{"formula": "YTiAg", "sg": "Cmcm", "xc": "ML-r2SCAN", "vl [km/s]": 4.31}
{"formula": "monoclinic AgYb6S9", "sg": "C2/m", "xc": "ML-r2SCAN+rVV10", "vl [km/s]": 3.98}
{"formula": "AcCrSO6", "sg": "P-31c", "xc": "ML-r2SCAN+U", "vl [km/s]": 6.37}
{"formula": "Ga6Rh4Se3", "sg": "P-1", "xc": "ML-r2SCAN", "vl [km/s]": 4.52}
{"formula": "trigonal Nb9Cu4Bi12Pb4", "sg": "P3m1", "xc": "ML-r2SCAN", "vl [km/s]": 3.29}
{"formula": "tetragonal PrNb4Al3O4", "sg": "P4/mmm", "xc": "ML-r2SCAN", "vl [km/s]": 6.46}
{"formula": "monoclinic La2Co2Au2C", "sg": "C2/m", "xc": "ML-r2SCAN", "vl [km/s]": 3.65}
{"formula": "monoclinic Mg2Ti2ZnRh2", "sg": "C2/m", "xc": "ML-r2SCAN", "vl [km/s]": 5.27}